These calculated values have been blurred a little, so none is exact.

Checked the approximate r2SCAN (VASP, on a learned potential's structure, mesh ang: 32) segregation energy per defect for a Σ11(113) GB in Rh with interstitial Si at site 1 and got about -0.3 eV.
The approximate HSE06 data give the migration barrier (along [0 0 1]) for Sb migration by the interstitial mechanism in Si3N4 (P63/m, β-phase, charge +1) as about 0.51 eV.
The value we adopt for the approximate r2SCAN segregation energy (from the interior of AlN) of Al- or Ga-site Be at the AlN-on-GaN(0001) interface (2.85×10¹⁴ per cm²) is about -0.5 eV.
Based on approximate r2SCAN+rVV10, the unrelaxed work of separation for a HfSiS contact to ML MoSe2 is estimated at 0.02 J/m².
Property: transition level above valence band (+1/0); system: a complex of the lanthanum vacancy and a hydrogen interstitial in hexagonal lanthanum oxide (P-3m1, No. 164) (remark: the host may rearrange around v_La–H_i(+1); the host may rearrange around v_La–H_i(0)); approximate PBE0 value: 1.0 eV.
Approximate r2SCAN puts the vacancy formation energy for vanadium migration by the vacancy mechanism in Nb (Im-3m, bcc, on Nb's site, paired with a vacancy of Nb) at about 2.40 eV.
The approximate r2SCAN (Ansatz, on VASP's structure) segregation energy from the bulk for Ga replacing Si in the amorphous layer at the Ti0.50Si0.50/Si interface (site 6, 7-fold Ti coordination, sample 15) is -0.4 eV.
With approximate r2SCAN, the segregation energy (from the interior of Si0.5Ge0.5) for substitutional Bi on Ge or Si sites at the Si0.5Ge0.5/Si(110) interface (0.6×10¹⁴ per cm²) (remark: the alloy is an ordered stand-in) is about -0.09 eV.
The approximate HSE06 value of the binding energy (positive if they attract) (Fermi level at the valence band's top) for a complex of a nitrogen interstitial and an oxygen interstitial in silicon-I is 1.88 eV.
For reference, the approximate r2SCAN+rVV10 with HSE06 band edges valence offset (film less substrate) for Fm-3m MgS(100) on P21/c La2SiO5(100) is 2.0 eV.
The predicted binding energy (positive if they attract) (C_O(+4) + Si_In(+1) → C_O–Si_In(+5)) for a complex of carbon replacing oxygen and silicon replacing indium in cubic indium oxide (remark: C_O–Si_In(+5) has rearranged away from the named sites; C_O–Si_In(+5) may not be converged; the host may rearrange around C_O(+4)), using approximate HSE06, is 1.05 eV.
The approximate HSE06 functional places the binding energy (positive if they attract) (between neutral defects) for a complex of fluorine replacing oxygen and titanium replacing magnesium in magnesium oxide (Fm-3m, No. 225) at about 0.59 eV.
For a complex of silicon replacing gallium and the phosphorus vacancy in cubic gallium phosphide (remark: Si_Ga–v_P can rearrange into a lower defect; v_P can rearrange into a lower defect), the binding energy (positive if they attract) (Si_Ga(+1) + v_P(-2) → Si_Ga–v_P(-1)) at the approximate HSE06 level of theory is 1.05 eV.
